Estimates, from a fitted model

# ML-estimated fundamental band gap [eV]; ML-estimated atomic volume [Å³]
As0.85P0.15 [Cmce] | 0.18 22.3
YV2FeTe5O18 | 2.31 14.09
KSbP2S1.2O4.8 | 3.80 17.81
Zr2Ho4Sb2Se13 | 0.83 25.4
SbSn2Se0.56I3O1.44 | 1.58 31.7
GdGeHgS4 [Ama2] | 2.78 23.3
CaMgSbF | 1.66 21.8
Ca4Ni3P2N6O27 | 3.65 11.64
TiRhF6 | 2.31 13.33
Ge0.2Si1.8Te3 | 1.47 31.7
Cs4BaBr6 | 6.56 41.0
Cu13Se5O26 | 2.46 12.43
TiBiO2Br | 1.69 18.56
C0.99P0.01O2 [P42/mnm] | 8.63 14.66
S0.4Te0.6 | 1.19 28.8
Fe0.94S0.04O0.96 | 1.34 10.32
Cs2NaSc0.85Bi0.15Cl6 | 4.74 29.8
CsGeAsS5 | 2.55 27.9
Sn0.2Ti0.8Br4 | 2.22 34.5
La2MnZrO6 | 2.83 13.63
Tl0.03InAs0.97 | 0.40 27.9
Cd0.56Hg0.44Se | 0.74 28.4
LaBiSc2O6 | 3.28 13.44
Sr2Nb0.6Ta1.4O6F | 3.62 13.79